{"formula": "CdPbOCl2(010) slab", "sg": "P2_1/c, no. 14", "xc": "ML-DFT-r2SCAN", "surface formation energy [J/m^2]": 0.24}